trigonal BO₆VW [P3̄1c] was studied in ML-r2SCAN and HSE06, where its static k value equals 24.0. CdSn3GeTe4Se [P3m1] was studied in ML-r2SCAN and HSE06, where its static k value equals 77. Within ML-PBE0, tetragonal Al₂Ca₃O₆ [I4/mmm] is found to have a static k value of 15.8. Within ML-r2SCAN and HSE06, tetragonal CeMgO₈Pa₂ [I4̄m2] is found to have a static k value of 36.3. tetragonal FrMg₄P₃ [P4/mmm] was studied in ML-r2SCAN and r2SCAN+rVV10, where its static k value equals 12.6. Within ML-r²SCAN, Ba2BiVO6 [R-3] is found to have a static k value of 115. monoclinic F₄InLi [P2₁/c] was studied in ML-r2SCAN+U, with HSE06's ε∞, where its static k value equals 7.6. Within ML-r2SCAN+U, with HSE06's ε∞, rhombohedral HfMgNiO₆Sn [R3c] is found to have a static k value of 12.5.